Estimates, from a fitted model

# ML-estimated band gap [eV]; ML-estimated static permittivity
TaF6C2SeCl5 3.2 4.69
Zn0.22Hg0.78S 1.1 17.5
cesium tetrachloroaurate(III) 2.4 5.1
BaNb2V2O11 2.1 26.5
CaCdSe2 2.6 15.8
Cs2Pt3Se4 (Fmmm) 1.7 10.2
Mg0.58Ca0.42Br2O6 5.5 6.8
KRb2As 0.74 12.8
Sn0.95In0.04Ga0.028Al0.012Te 0.32 110
Ca3As6O6N8 3.7 10.7
EuIr4In1.8Sn0.2Ge4 0.24 31.5
NaYbS1.98Se0.02 2.7 11.8
SnGeS0.81Te2.19 0.62 25.5
Mn0.63Ga2.37O4 3.8 9.8
MgAg2SnTe4 (I-42m) 0.9 10.5
Si0.51Ge0.49O2 6.8 5.5